Surrogate-model predictions

formula & theory & work per unit area to separate the interface into two free surfaces [J/m²] \\
\hline
Fm-3m Pt(100) on I4/mcm CuAl2(211) & ML-estimated r2SCAN+rVV10 & 5.08 \\
F-43m HfPdSn(110) on Fm-3m CaF2(110) & ML-estimated r2SCAN+rVV10 & 0.99 \\